Estimates for ideal, clean interfaces

Pt2Si(100) on YB2(10-11) was studied in ML-r2SCAN+rVV10, where its work of separation equals 2.95 J/m^2.
CuAu(101) on ZrO2(100) (polar orthorhombic hafnia structure) was studied in ML-r2SCAN+rVV10 (remark: this method failed a lab check: a work of adhesion's change between two substrates), where its work of separation equals 0.92 J/m^2.
Tm(0001) on In(001) was studied in ML-r2SCAN+rVV10, where its work of separation equals 2.41 J/m^2.
Within ML-r2SCAN+rVV10, P4/mbm Mo3B2(100) on Pmn21 TaIrTe4(001) is found to have a work of separation of 1.78 J/m^2.
Within ML-r2SCAN+rVV10, Fm-3m BaF2(111) on R-3m RbLuS2(10-11) is found to have a work of separation of 0.42 J/m^2.
Tm(10-11) on LiPd(10-11) was studied in ML-r2SCAN+rVV10, where its work of separation equals 2.52 J/m^2.
Within ML-r2SCAN+rVV10, ZrGe2(010) on WC(10-10) is found to have a work of separation of 3.61 J/m^2.
Within ML-r2SCAN+rVV10, Pm-3m TiIr3(100) on Fm-3m CoSi2(111) is found to have a work of separation of 4.7 J/m^2.
Within ML-r2SCAN+rVV10, MgAg(110) on Ti2AlN(0001) is found to have a work of separation of 3.1 J/m^2.
Pd2B(101) on TmMg(110) was studied in ML-r2SCAN+rVV10, where its work of separation equals 3.65 J/m^2.
NdHg(110) on CsO(010) was studied in ML-r2SCAN+rVV10 (remark: this method failed a lab check: work of separation), where its work of separation equals 0.97 J/m^2.
rhombohedral MoS2(0001) on AgLaOS(001) was studied in ML-r2SCAN+rVV10, where its work of separation equals 0.7 J/m^2.
Within ML-r2SCAN+rVV10, P6/mmm LaZn5(11-21) on Pm-3m CsPbF3(100) (remark: this method failed a lab check: work of separation) is found to have a work of separation of 0.89 J/m^2.
Ti3AlN(100) on PbZrO3(001) was studied in ML-r2SCAN+rVV10 (remark: this method failed a lab check: work of separation), where its work of separation equals 2.97 J/m^2.
Within ML-r2SCAN+rVV10, Ta2Se3(10-1) on Cu3Al(100) is found to have a work of separation of 0.89 J/m^2.
Within ML-r2SCAN+rVV10, TiCoSb(100) on LiI(100) is found to have a work of separation of 1.06 J/m^2.
Within ML-r2SCAN+rVV10, Fm-3m MgSe(100) on F-43m ZnSe(110) is found to have a work of separation of 0.58 J/m^2.
ScTaO4(110) on PbF2(110) was studied in ML-r2SCAN+rVV10, where its work of separation equals 0.75 J/m^2.
Within ML-r2SCAN+rVV10, NdPt2(110) on B6O(01-12) (remark: this method failed a lab check: work of separation) is found to have a work of separation of 2.95 J/m^2.
Zr5Te4(110) on BaF2(111) was studied in ML-r2SCAN+rVV10 (remark: this method failed a lab check: work of separation), where its work of separation equals 0.65 J/m^2.
P63/mmc Nb4AlC3(0001) on Pna21 BiInO3(100) was studied in ML-r2SCAN+rVV10 (remark: this method failed a lab check: work of separation), where its work of separation equals 3.3 J/m^2.
Pm-3n Mo3Si(100) on P63/m Nb3S4(10-10) was studied in ML-r2SCAN+rVV10, where its work of separation equals 2.43 J/m^2.
Within ML-r2SCAN+rVV10, PdCoO2(01-12) on Ti2InN(0001) is found to have a work of separation of 4.56 J/m^2.
Within ML-r2SCAN+rVV10, TiB(001) on Te(10-10) (remark: this method failed a lab check: work of separation) is found to have a work of separation of 2.39 J/m^2.